formula	symmetry	method	result
molybdenum vanadium oxide (Mo$_{6}$V$_{3}$O$_{11}$)	C2/m	ML-r2SCAN+U	lead of parallel spins over the best other order -243 meV per magnetic atom
calcium(001)/dinickel silicide (210) (Co2Si structure) interface	-	ML-r2SCAN+rVV10	spacing 2.0 Å